These calculated values have been blurred a little, so none is exact

{"formula": "diamond cubic Si", "case": "Ge on Si's site next to interstitial Li", "xc": "approximate HSE06", "binding energy (positive if they attract) (Ge_Si(0) + Li_i(+1) → Ge_Si–Li_i(+1)) [eV]": 0.07}
{"formula": "4H-SiC", "sg": "P63mc", "case": "P in place of one C atom next to an O interstitial", "xc": "approximate HSE06", "E_B (neutral) [eV]": -0.22}